Estimated by a model fitted to DFT

With ML-predicted r²SCAN+rVV10, we obtain for a tetragonal ZnCN$_2$(100)/α-Mg$_3$Sb$_2$(10$\bar{1}$1) stack a work of separation of 0.6 J/m². Calculations on an orthorhombic Cu$_2$GeTe$_3$(101)/cubic Rb$_2$TeCl$_6$(111) stack with ML-predicted r²SCAN+rVV10 (remark: this method failed a lab check: work of separation) yield a work of separation of 0.3 J/m². With ML-predicted r²SCAN+rVV10, we obtain for a C49 ZrSi$_2$(010)/trigonal Sb$_2$Te(0001) stack a work of separation of 1.5 J/m². Calculations on a hexagonal Hf(10$\bar{1}$0)/triclinic Te$_3$SeO$_8$(001) stack with ML-predicted r²SCAN+rVV10 (remark: this method failed a lab check: work of separation) yield a work of separation of 4.3 J/m².